Estimates for ideal, clean interfaces

Calculations on BiVO₄(010) [C2/c]/MgTi₂O₅(110) [Cmcm] with surrogate r2SCAN+rVV10 yield a work of separation of 1 J/m².